Crystal, Space group, Method, ε2^inter(5 eV)
HfCuAs, I4/mmm, ML-r²SCAN, 10.9
Al₂LuO₄, No. 139, ML-r²SCAN, 0.758
In₄Sb, No. 87, ML-r²SCAN, 1.53
Al3ZnS2, Immm, ML-r²SCAN, 6.09
ScPd₅Ag, No. 123, ML-r²SCAN, 6.31
Ca₂AuGa₅, No. 38, ML-r²SCAN, 5.09
Ba₂Zn₇Ga₂₄Ag, No. 115, ML-r²SCAN, 3.23
LaNiRh₂, No. 187, ML-r²SCAN, 8.18
PrCo₂As₂, No. 139, ML-r²SCAN, 10.0
VCdSn₂Bi₂Sb₂, No. 2, ML-r²SCAN, 6.12
Be₁₇Ag₂GeOs₃, No. 140, ML-r²SCAN, 9.6
LaNi₄In, No. 216, ML-r²SCAN, 9.9
ZrTa3V4Se12, C2/m, ML-r²SCAN, 9.9
Sr2ZnFePt2, C2, ML-r²SCAN, 5.00
NdIrGa₅, No. 38, ML-r²SCAN, 9.3
Mg₆AlSn, No. 25, ML-r²SCAN, 1.17
Ba₂Ge₃, No. 63, ML-r²SCAN, 6.67
La₃Pt₂Ge₃, No. 63, ML-r²SCAN, 9.2
Y₇Pd₂Pt₂, No. 44, ML-r²SCAN, 7.10
Ca₄Ni, No. 221, ML-r²SCAN, 1.90
La₄PbAsSe₂, No. 10, ML-r²SCAN+rVV10, 7.79
La₂Mg₁₆Zn, No. 160, ML-r²SCAN, 1.89
Ca₅Cu₂, No. 15, ML-r²SCAN, 2.64
HfYZn, No. 123, ML-r²SCAN, 6.09
PtRh₂Te₂, No. 72, ML-r²SCAN, 6.95
Au₂Ni₃PdGe₄, No. 64, ML-r²SCAN, 9.2
La₂ZnGe₃Al₄, No. 115, ML-r²SCAN, 7.39
La₉ScSn₂, No. 123, ML-r²SCAN, 5.75
Sr₅SnSi₂, No. 140, ML-r²SCAN, 4.96
ErCo₄Pd₄, No. 194, ML-r²SCAN, 6.21
CoNi₄Zn, No. 123, ML-r²SCAN, 5.61
Pt₂TiGa, No. 225, ML-r²SCAN, 11.2